Estimated by a model fitted to DFT

We ran surrogate r2SCAN on migration of interstitial Ti in ZnS (F-43m) (zinc-blende, charge +1) and found that its long-range migration barrier is 1.32 eV.
When mobile interstitial Ba in charge state +2 in Si (diamond-cubic) is calculated with ML-estimated r2SCAN, the activation energy for migration is 1.39 eV.